# Properties predicted by machine learning for real and hypothetical materials (not calculations)

With ML-r²SCAN+rVV10 with HSE06 band edges, we obtain for a cubic zinc selenide (111)A/tetragonal Ga2AsP(100) [zincblende (110)] heterostructure a valence-band offset (ZnSe minus Ga2AsP) of -0.72 eV.
With ML-r²SCAN+U, we obtain for neutral V_Ce in monoclinic cerium zirconium fluoride CeZrF7 (space group P2_1) (Ce-rich) a formation energy E_f of 9.60 eV.
With ML-r2SCAN, we obtain for monoclinic calcium hafnium zirconium phosphide Ca3Hf2ZrP6 (space group C2/m) a plasma energy ħω_p of 2.05 eV.
Calculations on trigonal intermetallic ZrTa2 (space group P-3m1) with ML-r2SCAN yield a shear modulus μ of 38.9 GPa.
With ML-r²SCAN+rVV10 with HSE06 band edges, we obtain for lanthanum(001) on boron arsenide (110) (zinc blende structure) a Schottky barrier height for electrons of 1.47 eV.
Calculations on the (103) surface of tetragonal yttrium titanium carbide Y3Ti2C6 (space group I4/mmm) with ML-r2SCAN yield a surface energy γ of 1.65 J/m².
Calculations on rhombohedral Al1 C1 Sc1 Te1 (space group R3) with ML-r2SCAN yield a hole effective mass m_h* of 0.71 m_e.
With ML-r²SCAN+rVV10 with HSE06 band edges, we obtain for an orthorhombic Na2PtO2(011)/cubic barium stannate (100) heterostructure a valence-band offset (Na2PtO2 minus BaSnO3) of 1.67 eV.
With ML-r2SCAN, we obtain for the (10-13) surface of trigonal C1 Sb2 Zr2 (space group P-3m1) a work function of 4.42 eV.
Calculations on Tl3Zr on an a-SiO2 substrate with ML-r2SCAN (remark: a learned potential made the glass) yield an unrelaxed work of separation of 0.14 J/m².
With ML-r²SCAN+rVV10, we obtain for the (013) surface of orthorhombic tantalum arsenide Ta2As (space group Pmmm) a work function of 4.18 eV.
With ML-HSE06, we obtain for orthorhombic O15 Pb1 Ta3 Te2 Tl1 Zr1 (space group Pmn2_1) an estimated bandgap energy of 3.54 eV.